Output of a DFT surrogate

Task: estimate the ML-hybrid DFT (HSE06) result for $\mathrm{Cu_{i}}$ in BaCu$_2$O$_2$ (Pnma, No. 62) (remark: further charges may be stable).
Answer: trap level E$_t$ − E$_v$ (+1/0) 2.0 eV